Formula, Symmetry, System, Functional, Frequency below which heat is carried (50%) [cm-1]
LiBaPS₄, #34, calculated at 300 K, ML-DFT-r2SCAN, 31.2